compound	symmetry	theory	estimated band gap [eV]
cesium fluorosilicate (Cs₂SiF₆)	Fm3̄m	ML-HSE06 hybrid DFT	9.53
K₆In₂NHS₅	P1	ML-HSE06 hybrid DFT	3.15
Ga4GeSb2Te	I-4	ML-G0W0 with spin-orbit coupling	0.73
rubidium disulfide (Rb₂S₂)	Cmce	ML-HSE06 hybrid DFT	2.94